Predictions of a model fitted to DFT for materials that may not exist.

[ML-r2SCAN with HSE06 band edges] Y2VO4(PO4) (I-4m2), Y antisite on the P site (remark: further charges may be stable): E(0/+) - E_VBM = 1.15 eV
[ML-r2SCAN+rVV10 with HSE06 band edges] single-layer platinum ditelluride contacted by zirconium ditelluride (remark: this method failed a lab check): n-SBH = 0.88 eV
[ML-DFT-r2SCAN] amorphous B41Mo20Ti33Co6 (remark: a learned potential made the glass): density = 6.28 g cm⁻³
[ML-r2SCAN+rVV10 on a learned potential's paths] Ca3SnO (Pm-3m), O diffusing interstitially, path: the easiest: migration barrier = 0.62 eV
[ML-DFT-HSE06] SrAl2O4 (P63), Ni on Al's site (remark: further charges may be stable): acceptor ionization energy (−/0) = 2.50 eV
[ML-r2SCAN+rVV10] amorphous Al40Hf30Si23La7 oxynitride with 37% N (remark: a learned potential made the glass): energy of formation from the elements = -2.59 eV per atom
[ML-r2SCAN with HSE06 band edges] interface between LaRh2 and silicon(001), with Sb segregation (remark: this method failed a lab check): n-SBH = 0.45 eV
[ML-DFT-r2SCAN] Ta4CoGe (I4/mmm): G = 115 GPa
[ML-r2SCAN and HSE06] LiNdGeO4 (Pbcn): static εr = 11.8
[an ML model of the study of a defect (r2SCAN, against HSE06's band edges)] anhydrous carnotite (KUVO6), Br-for-O substitution (remark: further charges may be stable): defect formation energy at mid-gap under the most favorable growth conditions = 0.75 eV
[ML-r2SCAN+rVV10 with HSE06 band edges] orthorhombic titanium digermanide (001) contact to trigonal CaZn2P2(10-11) (remark: this method failed a lab check): n-SBH = 0.87 eV
[ML-r2SCAN+D4] TmYO2BrCl (P3m1), temperature: 300: κL (avg., isotopically pure, 300 K, r2SCAN-BTE) = 11.6 W m-1 K-1
[ML-DFT-r2SCAN] amorphous 37.5Al2O3–29.2Y2O3–33.3SiO2 (mol%) (remark: a learned potential made the glass): form. energy = -3.34 eV per atom
[ML-DFT-r2SCAN] Ca3Mg3Sb6Au2Se4 (Pm): predicted band-gap energy = 0.00 eV
[ML-DFT-HSE06] LaW5O8 (P21/c) (remark: without LO-TO splitting): top zone-centre optical mode = 758 cm^-1
[ML-DFT-r2SCAN] interface between dinickel germanide and silicon(111): specific interfacial energy = 0.07 J/m^2
[ML-BEEF-vdW, on RPBE's structures] Pd2RuAg(10-14) slab (R-3m): E_ads(O) from BEEF-vdW = 0.40 eV
[ML-DFT-r2SCAN] amorphous Co55Fe18Zr14Nb13 (remark: a learned potential made the glass): energy of formation from the elements = 0.01 eV per atom
[ML-DFT-r2SCAN] LaAlBr6(001) slab (P21): ionisation energy = 7.83 eV
[ML-DFT-r2SCAN] Pt3CuLa4 (I4/mmm), (114) surface: E_vac − EF = 2.74 eV
[ML-r2SCAN+D4] Sb4Ge4O11S(010) slab (P-1): ionisation energy = 5.48 eV
[ML-DFT-r2SCAN] Sc2MoO5 (Pnnm), (121) surface: ionisation energy = 4.58 eV
[ML-DFT-HSE06] TlGa3(BO3)4 (R-3c): predicted band-gap energy = 3.90 eV
[an ML model of the study of a defect (r2SCAN, against HSE06's band edges)] wurtz-stannite Ag2CdSiS4, Pt-for-Ag substitution (remark: further charges may be stable): defect formation energy at mid-gap under the most favorable growth conditions = 1.84 eV
[ML-DFT-r2SCAN] Ti2Ir4GaAs (P4/mmm): ΔEf = -0.66 eV per atom
[ML-DFT-r2SCAN] RbAuMg3 (I4mm), (110) surface: surface formation energy = 0.46 J/m^2
[ML-r2SCAN+rVV10] MgZn2As2 (I41/acd): hole mass = 0.49 m_e
[ML-DFT-r2SCAN] Hf3Ge2As4(101) slab (Pnma): meta-GGA (r2SCAN) adsorption energy for *H = -0.79 eV
[ML-r2SCAN+rVV10] bilayer of CuSe2Cl (remark: this method failed a lab check): W_sep = 0.284 J/m^2
[ML-DFT-HSE06] amorphous Mg0.56Si0.44O1.294N0.097 (remark: a learned potential made the glass): predicted band gap including tail states = 4.65 eV
[ML-r2SCAN+rVV10] Eu2Mg13Bi8Sb6 (P63/mmc): G = 21.5 GPa
[ML-r2SCAN+rVV10 with HSE06 band edges] cubic beryllium sulfide (110) on a monoclinic zirconium triselenide (001) substrate: valence-band edge of BeS above that of ZrSe3 = -1.12 eV